Estimates from a network trained on simulations for known or invented materials (not simulated directly):

ML-DFT-r2SCAN run on tetragonal GdMg2Si2O25 (P-4n2) (remark: without LO-TO splitting) finished: top zone-centre optical mode = 1551 cm-1